Machine-learning estimates, not calculations

P63/mmc Ti(10-11) on Fm-3m Pd(111)
functional: surrogate r²SCAN+rVV10
work of separation: 5.6 J/m2

layered LiNbO2(0001)/corundum-type Cr2O3(0001) stack
functional: surrogate r²SCAN+rVV10
work of separation: 2.31 J/m2

monoclinic TaSb2(001)/orthorhombic Sr2SnS4(010) stack
functional: surrogate r²SCAN+rVV10
remark: this method failed a lab check: work of separation
work of separation: 1.54 J/m2

P213 CoSi(110) on I-42d AgInSe2(101)
functional: surrogate r²SCAN+rVV10
remark: this method failed a lab check: work of separation
work of separation: 1.23 J/m2